Calculated results with some random noise added

[approximate HSE06] HfO2 [Pca21], nearest-neighbour pair of one Ti atom in place of a host Hf atom and one O atom in an interstitial position (remark: Ti_Hf–O_i(-6) may not be converged): thermodynamic -4/-6 level above the valence band = 5.55 eV
[approximate HSE06] θ-Al2O3, Ga on Al's site next to Ga on Al's site (remark: some electrons of Ga_Al–Ga_Al(-2) may be the host's own; the host may rearrange around Ga_Al–Ga_Al(-2)): energy gain upon Ga_Al(0) + Ga_Al(0) + 2 e⁻ → Ga_Al–Ga_Al(-2) = 0.1 eV
[approximate HSE06] beta-Ga2O3 [C2/m], Si on the Ga sublattice in the first coordination shell of one Ge atom in place of a host Ga atom (remark: at or just beyond a band edge in HSE06): +2/0 charge-state transition energy above the VBM = 4.84 eV
[approximate HSE06] 4H-SiC, interstitial hydrogen beside substitutional gallium on the silicon sublattice: binding energy in the neutral charge state = 3.28 eV
[approximate HSE06] silicon, gold in place of one silicon atom paired with carbon at a silicon site: ε(+1/0) − E_V = 0.19 eV